Surrogate-model predictions

formula	symmetry	system	theory	binding energy of the complex (C_{O}³⁺ + Li_{Hf}³⁻ -> (C_{O}–Li_{Hf})⁰, energy released on pairing) [eV]
monoclinic HfO2	P2_1/c, No. 14	(C_{O} + Li_{Hf}) complex	ML-predicted HSE06	3.84